compound	symmetry	case	functional	remark	result
YCsSe2	R-3m, no. 166	Sr_Y	an ML model of the study of a defect (r²SCAN, against HSE06's band edges, with one trapped carrier's self-interaction removed)	further charges may be stable	defect's formation energy in mid-gap, under the growth that favours it -0.03 eV
alpha-Bi2Mo3O12	-	Ge_Bi	an ML model of the study of a defect (r²SCAN, against HSE06's band edges)	further charges may be stable	defect's formation energy in mid-gap, under the growth that favours it 1.69 eV
B	R-3m	Be on B's site, in the growth that favours it most	ML-r²SCAN with HSE06 band edges	further charges may be stable	formation energy with Fermi level in mid gap 1.02 eV
As2S3	P21/c	Au on S's site, in the growth that favours it most	ML-r²SCAN+rVV10 with HSE06 band edges	further charges may be stable	formation energy with Fermi level in mid gap 1.48 eV
γ-MnP4	-	O_P, at the defect's most favorable μ limit	ML-r²SCAN with HSE06 band edges	further charges may be stable	formation energy with Fermi level in mid gap 2.70 eV
Sr14ScV7Si3As21N5	C2/c	Ni on V's site, in the growth that favours it most	ML-r²SCAN with HSE06 band edges	further charges may be stable	formation energy with Fermi level in mid gap 2.20 eV
Sn	P43212	interstitial H	an ML model of the study of a defect (r²SCAN, against HSE06's band edges)	further charges may be stable	defect's formation energy in mid-gap, under the growth that favours it 1.48 eV
MgZn3S4	P-43m	Zn on S's site, in the growth that favours it most	ML-r²SCAN+rVV10 with HSE06 band edges	further charges may be stable	formation energy with Fermi level in mid gap 2.79 eV
YVO4	I4_1/a, no. 88	F_O, at the defect's most favorable μ limit	ML-r²SCAN with HSE06 band edges	further charges may be stable	formation energy with Fermi level in mid gap -0.13 eV
Hg2WMoO8	Pc, no. 7	Li_Hg	an ML model of the study of a defect (r²SCAN, against HSE06's band edges, with one trapped carrier's self-interaction removed)	further charges may be stable	defect's formation energy in mid-gap, under the growth that favours it 0.82 eV
Zn2Si2AsP3	C2, no. 5	Sn_P, at the defect's most favorable μ limit	ML-r²SCAN with HSE06 band edges	further charges may be stable	formation energy with Fermi level in mid gap 1.65 eV
Na2TaNbO4	Pmma	interstitial H	an ML model of the study of a defect (r²SCAN+rVV10, against HSE06's band edges)	further charges may be stable	defect's formation energy in mid-gap, under the growth that favours it 2.69 eV
LaCuTeS	P2_1/c, no. 14	Zr_La, at the defect's most favorable μ limit	ML-r²SCAN with HSE06 band edges	further charges may be stable	formation energy with Fermi level in mid gap 1.22 eV
γ-Ca2GeO4	-	La_Ca, at the defect's most favorable μ limit	ML-r²SCAN with HSE06 band edges	further charges may be stable	formation energy with Fermi level in mid gap -0.46 eV
LaY3O6	Ia-3, no. 206	In_i	an ML model of the study of a defect (r²SCAN, against HSE06's band edges, with one trapped carrier's self-interaction removed)	further charges may be stable	defect's formation energy in mid-gap, under the growth that favours it 1.88 eV
Ca5ZnO6	C2/m, no. 12	F_O, at the defect's most favorable μ limit	ML-r²SCAN with HSE06 band edges	further charges may be stable	formation energy with Fermi level in mid gap 0.01 eV